{"formula": "Co3CrZr2", "sg": "R-3m", "xc": "ML-r2SCAN, quasi-harmonic to first order", "r2SCAN-calculated average linear thermal expansivity at T = 300 K [ppm/°C]": 9.6}